Rough figures, taken from calculations and perturbed at random

According to approximate hybrid DFT (HSE06), the S_As–Si_Ga complex in zinc blende gallium arsenide has a (+/0) donor level above the valence band of 0.98 eV.
At the approximate hybrid DFT (HSE06) level, Ti on Zr's site next to interstitial F in monoclinic ZrO2 (P21/c) (remark: the host may rearrange around Ti_Zr–F_i(0); Ti_Zr–F_i can rearrange into a lower defect) shows a (0/-) acceptor level above the valence band of 1.78 eV.